A fitted model's guesses for materials that may not exist:

* Pd7Co in Fm-3m: ML-r2SCAN r.m.s. Fermi speed 4.12 ×10⁵ m/s
* monoclinic N4 Ta1 Ti2 Zr1 in P2/m, no. 10: ML-r2SCAN r.m.s. Fermi speed 7.71 ×10⁵ m/s
* Rh2NiN3 in Cmmm: ML-r2SCAN r.m.s. Fermi speed 3.55 ×10⁵ m/s
* monoclinic Hf3 Ir4 Ni8 Y1 in P2, no. 3: ML-r2SCAN r.m.s. Fermi speed 2.36 ×10⁵ m/s
* Ir2SnTe in P-6m2: ML-r2SCAN r.m.s. Fermi speed 6.40 ×10⁵ m/s
* tetragonal Ca6 Ga1 In1 in I4/mmm, no. 139: ML-r2SCAN r.m.s. Fermi speed 5.51 ×10⁵ m/s
* monoclinic Ag3 Pd4 V2 in C2/m, no. 12: ML-r2SCAN r.m.s. Fermi speed 2.43 ×10⁵ m/s
* orthorhombic Al1 Ti3 Zr2 in Pmc2_1, no. 26: ML-r2SCAN r.m.s. Fermi speed 1.64 ×10⁵ m/s
* monoclinic Si1 Tl1 Y2 in P2_1/m, no. 11: ML-r2SCAN r.m.s. Fermi speed 3.90 ×10⁵ m/s
* trigonal Ba1 Ca1 Si2 Zn2 in P-3m1, no. 164: ML-r2SCAN r.m.s. Fermi speed 3.79 ×10⁵ m/s
* CrCoAuB2 in Amm2: ML-r2SCAN r.m.s. Fermi speed 3.21 ×10⁵ m/s
* CaRhAg in Imma: ML-r2SCAN r.m.s. Fermi speed 4.01 ×10⁵ m/s
* tetragonal Al2 In1 Rh3 in P4/mmm, no. 123: ML-r2SCAN r.m.s. Fermi speed 6.94 ×10⁵ m/s
* HfV8CuP16 in I4/mmm: ML-r2SCAN r.m.s. Fermi speed 2.48 ×10⁵ m/s
* Cs2P4IrRu3 in Fmm2: ML-r2SCAN r.m.s. Fermi speed 4.55 ×10⁵ m/s
* orthorhombic Fe2 Ni1 Rh3 Si1 Sn1 in Pmm2, no. 25: ML-r2SCAN r.m.s. Fermi speed 3.71 ×10⁵ m/s
* orthorhombic Pd3 Y1 Zn4 in Immm, no. 71: ML-r2SCAN r.m.s. Fermi speed 6.41 ×10⁵ m/s
* cubic Ba6 La1 P1 Pd5 Rh2 in F-43m, no. 216: ML-r2SCAN r.m.s. Fermi speed 3.10 ×10⁵ m/s
* tetragonal Ag4 Al3 Ca1 La2 in P-4m2, no. 115: ML-r2SCAN r.m.s. Fermi speed 3.98 ×10⁵ m/s
* orthorhombic Bi1 Pd6 Sn5 in Immm, no. 71: ML-r2SCAN r.m.s. Fermi speed 7.47 ×10⁵ m/s
* cubic Ag1 Ba1 Zn1 in P2_13, no. 198: ML-r2SCAN r.m.s. Fermi speed 3.87 ×10⁵ m/s
* tetragonal Ga1 Ir1 Sn1 Ta1 in I-4m2, no. 119: ML-r2SCAN r.m.s. Fermi speed 4.48 ×10⁵ m/s
* tetragonal Al12 Cr3 Ti1 in P4/mmm, no. 123: ML-r2SCAN r.m.s. Fermi speed 4.70 ×10⁵ m/s
* monoclinic Ga6 Sr3 Th1 Zn3 in C2, no. 5: ML-r2SCAN r.m.s. Fermi speed 4.58 ×10⁵ m/s